Q: What does ML-r2SCAN+rVV10 give for melt-quenched amorphous 61.3SnO2–15.6Ga2O3–23.1ZnO (mol%) (remark: a learned potential made the glass)?
A: The elastic modulus (E) is 123 GPa.

Q: What does ML-r2SCAN meta-GGA give for the Cu4 La1 Zn8 (110) surface [I4/mmm, no. 139]?
A: The electron work function is 3.87 eV.

Q: What does ML-r2SCAN meta-GGA give for tungsten containing dissolved tin at 450 kelvin?
A: The grain-boundary segregation free energy ΔG_seg is -1.55 eV.

Task: estimate the ML-DD-r2SCANH with spin-orbit coupling result for Ba6 Nb4 O18 Sn1 [R-3m, no. 166].
Answer: estimated band-gap energy 5.55 eV

Task: estimate the ML-r2SCAN meta-GGA result for BaB2O4 (barium metaborate) [P3_121, no. 152] (T/K = 300).
Answer: isotopically pure κ_ph 3.6 W/m-K

Q: What does an ML model of a dielectric-dependent hybrid+SOC give for the barium titanate/PbGe0.5Ti0.5O3 heterojunction (substrate: KTaO3(001)) (remark: this method failed a lab check)?
A: The hole barrier from BaTiO3 into PbTi0.5Ge0.5O3 is -0.81 eV.

Task: estimate the ML-HSE06 hybrid DFT result for the (101) surface of Sr2NiWO6 [I4/m] (from the bulk band edges).
Answer: VBM depth below vacuum 5.52 eV

Q: What does ML-r2SCAN meta-GGA give for the Ag1 Bi5 Nb4 O18 (110) surface [Pmc2_1, no. 26]?
A: The surface energy σ is 0.86 J/m².

Task: estimate the ML-HSE06 hybrid DFT result for F6 Fe1 Mg1 Sr1 [P-31c, no. 163].
Answer: estimated band-gap energy 4.18 eV

Task: estimate the ML-r2SCAN with HSE06 band edges result for a substitutional chlorine impurity at the oxygen site in La2ZnTiO6 (lanthanum zinc titanate) [P2_1/c, no. 14] (remark: further charges may be stable).
Answer: (0/+1) donor level above the valence band 3.91 eV

Q: What does ML-r2SCAN+rVV10 with HSE06 band edges give for a hexaindium heptasulfide (001)/aluminum antimonide (111)B junction?
A: The hole barrier from In6S7 into AlSb is -0.17 eV.

Task: estimate the ML-r2SCAN meta-GGA result for lithiowodginite (LiTa3O8).
Answer: average lattice thermal conductivity κ_L at room temperature without isotope scattering (Boltzmann transport equation, r2SCAN) 3.3 W/m-K